Ag3GdAs2 (silver gadolinium arsenide) (#26), (010) slab by ML-r²SCAN -> surface energy 0.79 J/m2
Sc5Zr5Sb6 (scandium zirconium antimonide) (#38) by ML-HSE06 -> predicted band gap 0.00 eV